Estimates from a network trained on simulations for possibly hypothetical materials (not simulated directly).

[ML-r2SCAN+rVV10 with HSE06 band edges] 4H SiC(11-20)/PbSe(100) (Fm-3m): valence-band edge of SiC above that of PbSe = -1.03 eV
[ML-r2SCAN+rVV10 with HSE06 band edges] Pnma GdScO3(001) on R-3m KLuS2(0001) (remark: 4f levels left out): valence-band edge of GdScO3 above that of KLuS2 = -3.32 eV
[ML-r2SCAN+rVV10 with HSE06 band edges] K2HgO2(001) (I4/mmm)/RbH(100) (Fm-3m): valence-band edge of K2HgO2 above that of RbH = -0.40 eV
[ML-r2SCAN+rVV10 with HSE06 band edges] Fm-3m SnF3(100) on P63/mmc WS2(0001): valence-band edge of SnF3 above that of WS2 = -2.53 eV
[ML-r2SCAN+rVV10 with HSE06 band edges] NaInS2(10-14) (R-3m)/PbSe(111) (Fm-3m): valence-band edge of NaInS2 above that of PbSe = -2.09 eV
[ML-r2SCAN+rVV10 with HSE06 band edges] AlP(110) (F-43m)/SbI3(10-11) (R-3), fit 2: valence-band edge of AlP above that of SbI3 = 0.09 eV
[ML-r2SCAN+rVV10 with HSE06 band edges] LaAlO3(10-14) (R-3c)/Ba2ZrS4(001) (I4/mmm): valence-band edge of LaAlO3 above that of Ba2ZrS4 = -1.75 eV
[ML-r2SCAN+rVV10 with HSE06 band edges] F-43m CdS(100) on R-3m KTbS2(10-14) (remark: 4f levels left out): valence-band edge of CdS above that of KTbS2 = 0.16 eV
[ML-r2SCAN+rVV10 with HSE06 band edges] SrO2(001) (I4/mmm)/FeAlO3(01-12) (R-3c): valence-band edge of SrO2 above that of FeAlO3 = 0.42 eV
[ML-r2SCAN+rVV10 with HSE06 band edges] RbNdO2(10-14) (R-3m)/Ge(110) (Fd-3m), fit 2 (remark: 4f levels left out): valence-band edge of RbNdO2 above that of Ge = -2.25 eV
[ML-r2SCAN+rVV10 with HSE06 band edges] La2Zr2O7(110) (Fd-3m)/BiVO4(11-1) (C2/c): valence-band edge of La2Zr2O7 above that of BiVO4 = -0.56 eV
[ML-r2SCAN+rVV10 with HSE06 band edges] YNiBi(110) (F-43m)/CaGa2As2(10-14) (R-3m): valence-band edge of YNiBi above that of CaGa2As2 = -0.39 eV
[ML-r2SCAN+rVV10 with HSE06 band edges] BaZnF4(010) (Cmc21)/ZnO(10-10) (P63mc): valence-band edge of BaZnF4 above that of ZnO = -2.57 eV
[ML-r2SCAN+rVV10 with HSE06 band edges] KLaS2(10-14) (R-3m)/SrS(100) (Fm-3m), fit 2: valence-band edge of KLaS2 above that of SrS = -0.12 eV
[ML-r2SCAN+rVV10 with HSE06 band edges] PbClF(001) (P4/nmm)/RbBr(110) (Fm-3m): valence-band edge of PbClF above that of RbBr = -0.80 eV
[ML-r2SCAN+rVV10 with HSE06 band edges] CsF(110) (Fm-3m)/CaTiO3(001) (Pnma): valence-band edge of CsF above that of CaTiO3 = -2.03 eV
[ML-r2SCAN+rVV10 with HSE06 band edges] BaGeO3(001) (P212121)/PbS(100) (Fm-3m): valence-band edge of BaGeO3 above that of PbS = -3.32 eV
[ML-r2SCAN+rVV10 with HSE06 band edges] Sr4As2O(001) (I4/mmm)/PbSe(100) (Fm-3m): valence-band edge of Sr4As2O above that of PbSe = -0.27 eV
[ML-r2SCAN+rVV10 with HSE06 band edges] Pbam Bi2Al4O9(100) on F-43m SiC(110): valence-band edge of Bi2Al4O9 above that of SiC = -0.71 eV
[ML-r2SCAN+rVV10 with HSE06 band edges] Ca2AsI(0001) (R-3m)/GaSb(111)A (F-43m): valence-band edge of Ca2AsI above that of GaSb = -0.60 eV
[ML-r2SCAN+rVV10 with HSE06 band edges] MgTe(10-10) (P63mc)/BaO2(110) (I4/mmm): valence-band edge of MgTe above that of BaO2 = 1.25 eV
[ML-r2SCAN+rVV10 with HSE06 band edges] RbTbSe2(10-14) (R-3m)/MoSe2(0001) (P63/mmc), fit 2 (remark: 4f levels left out): valence-band edge of RbTbSe2 above that of MoSe2 = 0.29 eV
[ML-r2SCAN+rVV10 with HSE06 band edges] CrBr3(0001) (R-3)/WS2(0001) (R3m): valence-band edge of CrBr3 above that of WS2 = -1.97 eV
[ML-r2SCAN+rVV10 with HSE06 band edges] CeO2(111) (Fm-3m)/InP(111)A (F-43m), fit 4: valence-band edge of CeO2 above that of InP = -2.32 eV
[ML-r2SCAN+rVV10 with HSE06 band edges] In2Si2O7(010) (C2/m)/Cu2O(110) (Pn-3m): valence-band edge of In2Si2O7 above that of Cu2O = -2.74 eV
[ML-r2SCAN+rVV10 with HSE06 band edges] SrS(100) (Fm-3m)/SiO2(100) (P41212): valence-band edge of SrS above that of SiO2 = 2.44 eV
[ML-r2SCAN+rVV10 with HSE06 band edges] I4/mmm BaO2(110) on Pnma LaYO3(001): valence-band edge of BaO2 above that of LaYO3 = -0.21 eV
[ML-r2SCAN+rVV10 with HSE06 band edges] BaHfN2(001) (P4/nmm)/BaZrO3(100) (Pm-3m): valence-band edge of BaHfN2 above that of BaZrO3 = 1.62 eV
[ML-r2SCAN+rVV10 with HSE06 band edges] Fm-3m Li2O(111) on P42/mnm TiO2(100): valence-band edge of Li2O above that of TiO2 = 1.97 eV
[ML-r2SCAN+rVV10 with HSE06 band edges] Bi2Se3O10(100) (C2/c)/LaAlO3(11-20) (R-3c): valence-band edge of Bi2Se3O10 above that of LaAlO3 = -0.75 eV
[ML-r2SCAN+rVV10 with HSE06 band edges] MgS(100) (Fm-3m)/WS2(0001) (P63/mmc): valence-band edge of MgS above that of WS2 = -0.51 eV
[ML-r2SCAN+rVV10 with HSE06 band edges] FeP2(010) (Pnnm)/ZnO(0001)B (P63mc), fit 3: valence-band edge of FeP2 above that of ZnO = 1.39 eV